Machine-learning estimates, not calculations

Calculations on Sn(100)/ZnGa<sub>2</sub>O<sub>4</sub>(001) (spinel type) with surrogate r2SCAN+rVV10 (remark: this method failed a lab check: a work of adhesion's change between two substrates) yield a separation work of 0.8 J/m².
With surrogate r2SCAN+rVV10, we obtain for LaZn(111)/V<sub>6</sub>C<sub>5</sub>(0001) an ideal work of separation (W<sub>sep</sub>) of 3.3 J/m².
With surrogate r2SCAN+rVV10, we obtain for Ba<sub>4</sub>As<sub>2</sub>O(001)/Gd<sub>3</sub>NbO<sub>7</sub>(010) an ideal work of separation (W<sub>sep</sub>) of 1.1 J/m².
Calculations on NbIr(101)/CaCrO<sub>4</sub>(100) with surrogate r2SCAN+rVV10 (remark: this method failed a lab check: work of separation) yield an ideal work of separation (W<sub>sep</sub>) of 2.1 J/m².
With surrogate r2SCAN+rVV10, we obtain for CaIn<sub>2</sub>P<sub>2</sub>(0001)/GaAs(111)B an ideal work of separation (W<sub>sep</sub>) of 1.6 J/m².
Calculations on CaF<sub>2</sub>(111)/CaIr<sub>2</sub>P<sub>2</sub>(0001) with surrogate r2SCAN+rVV10 yield an ideal work of separation (W<sub>sep</sub>) of 0.6 J/m².
With surrogate r2SCAN+rVV10, we obtain for ZnIn<sub>2</sub>Se<sub>4</sub>(001)/BaSiO<sub>3</sub>(001) an ideal work of separation (W<sub>sep</sub>) of 0.8 J/m².
With surrogate r2SCAN+rVV10, we obtain for ScB2(11-20)/K2PtCl4(201) (remark: this method failed a lab check: work of separation) an ideal work of separation (W<sub>sep</sub>) of 0.7 J/m².